Within ML-HSE, RbAlF₄ (No. 59) is found to have a predicted electronic band gap of 9.42 eV.
K₃InS₃ (No. 12) (temperature: 300 K) was studied in ML-r2SCAN+rVV10, where its κL (isotopically pure) equals 0.69 W m-1 K-1.
Within ML-r2SCAN+U, MgZr2CdNi2O8 (P1) is found to have an effective mass of a hole (m*h) of 4.5 m₀.
Within ML-r²SCAN, a V_Ga⁰ center in Cu₈Ga₇WO₁₆ (No. 1) (Ga-rich) is found to have a formation energy of 1.22 eV.